Estimates for ideal, clean interfaces

We ran surrogate r²SCAN+rVV10 on I4/mcm CoSn2(110) on Pm-3m TiIr3(100) and found that its interfacial work of separation is 3.43 J m-2.
We ran surrogate r²SCAN+rVV10 on V2Se9(110) (C2/c) with a Ta2GaC(0001) (P6_3/mmc) overlayer (remark: this method failed a lab check: work of separation) and found that its interfacial work of separation is 3.2 J m-2.